Estimated by a model fitted to DFT

estimated r2SCAN+rVV10 run on PtCoO2(0001) (R-3m) deposited on Rb2HgO2(001) (I4/mmm) (remark: this method failed a lab check: work of separation) finished: work of separation = 0.96 J/m2
estimated r2SCAN+rVV10 run on Cu2ZnSiS4(010) (Pmn21) deposited on Cu3PSe4(010) (Pmn21) finished: work of separation = 0.76 J/m2